Properties predicted by machine learning

GaCrSiO$_{5}$ (Pnnm) by ML-r2SCAN → vibrational free energy (200 K) 81 meV/atom
WS(PS$_{4}$) (P2$_{1}$2$_{1}$2$_{1}$) by ML-r²SCAN+U → vibrational free energy (200 K) 35 meV/atom
Ba$_{2}$SnGe$_{2}$O$_{7}$ (P$\bar{4}$2$_{1}$m) by ML-r2SCAN → vibrational free energy (200 K) 39 meV/atom
Lu9Mg3In3N14 (P-1) by ML-r2SCAN → vibrational free energy (200 K) 43 meV/atom
CoSb2 (Pnnm) by ML-r2SCAN → vibrational free energy (200 K) 6 meV/atom
CaSmCuO$_{3}$Br (P4/nmm) by ML-r2SCAN → vibrational free energy (200 K) 31 meV/atom
BaCaCd2As2O (Pmn21) by ML-r²SCAN+rVV10 → vibrational free energy (200 K) -1 meV/atom
CuPtSO$_{6}$ (C2/c) by ML-r2SCAN → vibrational free energy (200 K) 76 meV/atom
Y$_{2}$Pt$_{2}$S$_{7}$ (Fd$\bar{3}$m) by ML-r2SCAN → vibrational free energy (200 K) 26 meV/atom
BeNb$_{2}$O$_{6}$ (P4$_{2}$/mnm) by ML-r2SCAN → vibrational free energy (200 K) 69 meV/atom
BaAg$_{2}$SnSe$_{3}$Te (P1) by ML-r²SCAN+rVV10 → vibrational free energy (200 K) -24 meV/atom
Cs4SnO4 (Cm) by ML-r2SCAN → vibrational free energy (200 K) 1 meV/atom
Ag$_{2}$ZnSiTe$_{2}$Se$_{2}$ (Fmm2) by ML-r2SCAN → vibrational free energy (200 K) -11 meV/atom
EuMn(CO$_{3}$)$_{2}$ (R$\bar{3}$) by ML-r²SCAN+U → vibrational free energy (200 K) 85 meV/atom
CuRuF6 (P-1) by ML-r2SCAN → vibrational free energy (200 K) 41 meV/atom
Ba(SCN)Cl (P2$_{1}$/m) by ML-r2SCAN → vibrational free energy (200 K) 42 meV/atom
CsLiTiSe3 (C2/c) by ML-r²SCAN+rVV10 → vibrational free energy (200 K) -3 meV/atom
MgFeF4 (C2/c) by ML-r²SCAN+U → vibrational free energy (200 K) 42 meV/atom
Y(OH)3 (P63/m) by ML-r2SCAN → vibrational free energy (200 K) 158 meV/atom
Mn3Bi8Pt2O21 (Pm) by ML-r2SCAN → vibrational free energy (200 K) 40 meV/atom
CaSi$_{4}$O$_{9}$ (I$\bar{4}$) by ML-r2SCAN → vibrational free energy (200 K) 92 meV/atom
Ra5Ir3O15Cl (P63cm) by ML-r2SCAN → vibrational free energy (200 K) 34 meV/atom
Ti$_{3}$Zn$_{4}$Cu$_{12}$TeSe$_{15}$ (I$\bar{4}$2m) by ML-r²SCAN+rVV10 → vibrational free energy (200 K) 2 meV/atom
Ca$_{6}$PO$_{12}$ (R$\bar{3}$) by ML-r²SCAN+U → vibrational free energy (200 K) 58 meV/atom
CrNiO$_{2}$ (P6$_{3}$/mmc) by ML-r²SCAN+U → vibrational free energy (200 K) 60 meV/atom
KHf$_{2}$(AsO$_{4}$)$_{3}$ (R$\bar{3}$c) by ML-r2SCAN → vibrational free energy (200 K) 57 meV/atom
Ca$_{4}$As$_{2}$O (I4/mmm) by ML-r2SCAN → vibrational free energy (200 K) 13 meV/atom
Zn4S3Se (R3m) by ML-r²SCAN+rVV10 → vibrational free energy (200 K) 16 meV/atom
K$_{2}$ScNbWO$_{8}$ (P$\bar{1}$) by ML-r2SCAN → vibrational free energy (200 K) 51 meV/atom
CaBe$_{2}$TlSiPO$_{8}$ (C2/c) by ML-r2SCAN → vibrational free energy (200 K) 81 meV/atom
Ga2P4W2O13 (P21/c) by ML-r²SCAN+U → vibrational free energy (200 K) 74 meV/atom
SrNi$_{2}$ (Fd$\bar{3}$m) by ML-r2SCAN → vibrational free energy (200 K) 0 meV/atom